Among its properties, Nd<sub>0.6</sub>B<sub>0.4</sub>Cu<sub>3</sub>Te<sub>3</sub> has an ML-estimated band-gap energy of 0.82 electron-volts.
Key facts about Fe<sub>2</sub>ScNd<sub>3</sub>TeO<sub>8</sub>
• ML-estimated band gap: 1.15 electronvolts